Output of a DFT surrogate for real and hypothetical materials

Crystal, Symmetry, Functional, "Optical dielectric constant (imaginary part, 633 nm)"
Y3BiMgSe3, R-3m, ML-r2SCAN+rVV10, 5.0